Estimates, from a fitted model

# ML-estimated highest phonon frequency [THz]; ML-estimated formation enthalpy [eV/atom]; ML-estimated tensile modulus [GPa]; ML-estimated mean atomic volume [Å³]; ML-estimated rigidity [GPa]
HoVHg3N2O12: 43.9, -1.28, 48.2, 14.1, 18
BiAlMnO4: 24.2, -2.26, 123, 13.0, 50
HoIn7Pt2: 5.69, -0.54, 91, 22, 34
GaNaSe2: 7.85, -1.02, 36.8, 24, 14
Na3In2Ga3H24N14: 89.3, -0.32, 48.5, 10.2, 19
RbTaPbSe4 [P212121]: 7.89, -0.89, 24.6, 31, 10
Y7AsO13: 22.4, -3.58, 184, 13.7, 70
Ni4Ca5As4P2: 10.2, -0.94, 96, 19.6, 37
Co2O: 14.0, -0.69, 121, 10.4, 45
NaCoH2C6N6: 92.2, 0.07, 26.8, 14.2, 11
Zr0.9Hf0.1Si2Ru2: 14.2, -0.86, 261, 15.0, 100
BaTi0.91Zr0.09S3: 12.0, -1.92, 71, 23, 29
TaCd2CaO6: 22.4, -2.48, 163, 12.8, 64
Ta2NiCu3O9: 24.3, -1.94, 157, 11.0, 59
ScNaRb2Cl6 [Fm-3m]: 9.70, -2.38, 31.4, 28, 13
ZnGeSb2: 7.10, -0.08, 72, 28, 29
TiAlBi0.47Nd0.53PbO6: 24.5, -2.74, 155, 12.2, 61
GaSb0.89Bi0.11: 6.92, -0.19, 76, 29, 31
LiN12: 71.9, 0.43, 19.0, 13.2, 7.7
K3Sb2Cl9: 9.14, -1.52, 18.9, 31, 7.4
Fe2PdO4: 20.0, -1.42, 151, 11.0, 56
CaH2C0.94Si0.06ClO3: 96.7, -1.82, 48.4, 11.8, 19
Sc2Si0.05Ti0.95O5: 24.2, -3.67, 203, 12.4, 71
CoYTe3 [Pnma]: 6.48, -0.85, 70, 25, 27
Gd4Ba3O9: 18.7, -3.46, 128, 17.4, 50
CdK2Br4: 5.53, -1.66, 18.3, 34, 7.1
Sn2FeRbCl7: 8.77, -1.37, 23.1, 28, 9
KSeSiN: 35.0, -1.09, 43.6, 22, 17
AlSrGeF: 11.0, -1.84, 81, 20, 34
Dy0.9Eu0.1VO4: 26.9, -3.17, 132, 13.6, 50
AgBa2Br5: 4.54, -2.06, 30.7, 32, 12
CaSi2N2O8: 41.8, -1.98, 70, 13.2, 27